Machine-learning estimates for known or invented materials (not calculations).

We ran ML-DFT (r2SCAN) on Ge and Fe on each other's sites in Fe₂Ge₃ [Pbcn, #60] (charge: 0) and found that its energy to exchange two nearby atoms is 2.64 eV.
When Au and Mg on each other's sites in Mg2AuZn3 [Fmmm] (charge: 0) is calculated with ML-DFT (r2SCAN), the energy to exchange two nearby atoms is 0.81 eV.
When Sc and C on each other's sites in Sc2Mg2C [R-3m] (charge: 0) is calculated with ML-DFT (r2SCAN), the energy to exchange two nearby atoms is 5.81 eV.
We ran ML-DFT (r2SCAN) on V and W on each other's sites in WV3 [Fm-3m] (charge: 0) and found that its energy to exchange two nearby atoms is -0.08 eV.